Machine-learning estimates, not calculations

With ML-predicted r2SCAN+rVV10, we obtain for Fm-3m Cu(100) on R-3 ZnGeO3(0001) (remark: this method failed a lab check: work of separation) a work of separation of 1.25 J/m2.
With ML-predicted r2SCAN+rVV10, we obtain for TiB(210) [Pnma] deposited on RbCaF$_3$(100) [Pm-3m] (remark: this method failed a lab check: work of separation) a work of separation of 1.29 J/m2.
Calculations on Pm-3n V3Si(110) on P63/mmc Ru(10-10) with ML-predicted r2SCAN+rVV10 yield a work of separation of 5.74 J/m2.
With ML-predicted r2SCAN+rVV10, we obtain for NbSe$_2$(0001) [P6$_3$/mmc] deposited on CaO$_2$H$_2$(0001) [P-3m1] (remark: this method failed a lab check: work of separation) a work of separation of 0.35 J/m2.
With ML-predicted r2SCAN+rVV10, we obtain for P4/mmm PdHg(101) on P63/mmc BaAgP(10-10) (remark: this method failed a lab check: work of separation) a work of separation of 1.05 J/m2.
Calculations on ScPO$_4$(100) [I4$_1$/amd] deposited on K$_2$Te(111) [Fm-3m] with ML-predicted r2SCAN+rVV10 yield a work of separation of 0.28 J/m2.
With ML-predicted r2SCAN+rVV10, we obtain for Ti$_2$N(110) [P4$_2$/mnm] deposited on Zr(0001) [P6$_3$/mmc] a work of separation of 3.57 J/m2.
Calculations on GaN(111)A (F-43m) covered by BaNiO3(10-10) (P63/mmc) with ML-predicted r2SCAN+rVV10 yield a work of separation of 1.38 J/m2.
With ML-predicted r2SCAN+rVV10, we obtain for V$_3$Sn(100) [Pm-3n] deposited on CaWO$_4$(101) [I4$_1$/a] (remark: this method failed a lab check: work of separation) a work of separation of 1.23 J/m2.
Calculations on the Pb(001)/PdSi(111) interface with ML-predicted r2SCAN+rVV10 (remark: this method has passed no lab check, and failed one on pairs that react) yield a work of separation of 1.4 J/m2.
Calculations on Sb$_2$Te$_3$(0001) [R-3m] deposited on Sn$_2$S$_3$(001) [Pnma] with ML-predicted r2SCAN+rVV10 yield a work of separation of 0.24 J/m2.
Calculations on Pm-3m YAg(110) on Fd-3m YPt2(110) with ML-predicted r2SCAN+rVV10 yield a work of separation of 3.04 J/m2.
Calculations on Fm-3m LaSe(100) on F-43m AlAs(100) with ML-predicted r2SCAN+rVV10 (remark: this method failed a lab check: work of separation) yield a work of separation of 1.17 J/m2.
With ML-predicted r2SCAN+rVV10, we obtain for Nb(110) [Im-3m] deposited on AgBr(111) [Fm-3m] (remark: this method failed a lab check: work of separation) a work of separation of 2.07 J/m2.
Calculations on Pa-3 PdAs2(111) on Pnma Co2Si(101) with ML-predicted r2SCAN+rVV10 yield a work of separation of 3.07 J/m2.
Calculations on DyH$_2$(111) [Fm-3m] deposited on Ir$_4$Si$_5$(100) [P2$_1$/m] with ML-predicted r2SCAN+rVV10 yield a work of separation of 2.37 J/m2.
Calculations on Pnnm CrB4(101) on Pnma NaMgF3(010) with ML-predicted r2SCAN+rVV10 (remark: this method failed a lab check: work of separation) yield a work of separation of 0.77 J/m2.
Calculations on Mg(10-11) [P6$_3$/mmc] deposited on Nb$_5$Te$_4$(110) [I4/m] with ML-predicted r2SCAN+rVV10 yield a work of separation of 0.93 J/m2.
With ML-predicted r2SCAN+rVV10, we obtain for PdCoO$_2$(01-12) [R-3m] deposited on MgO$_2$H$_2$(0001) [P-3m1] (remark: this method failed a lab check: work of separation) a work of separation of 0.49 J/m2.
Calculations on PdCoO$_2$(01-12) [R-3m] deposited on Mo$_3$Ga(110) [Pm-3n] with ML-predicted r2SCAN+rVV10 yield a work of separation of 3.15 J/m2.
Calculations on AlP(100) [F-43m] deposited on SrBi$_2$Ta$_2$O$_9$(100) [Cmc2$_1$] with ML-predicted r2SCAN+rVV10 yield a work of separation of 2.9 J/m2.
Calculations on Pt(110) [Fm-3m] deposited on TiIr$_3$(111) [Pm-3m] with ML-predicted r2SCAN+rVV10 yield a work of separation of 4.42 J/m2.
Calculations on NiAl(111) [Pm-3m] deposited on ZrSi(001) [Cmcm] with ML-predicted r2SCAN+rVV10 yield a work of separation of 3.67 J/m2.
Calculations on Fm-3m PbF2(111) on I-42d SiO2(110) with ML-predicted r2SCAN+rVV10 yield a work of separation of 1.57 J/m2.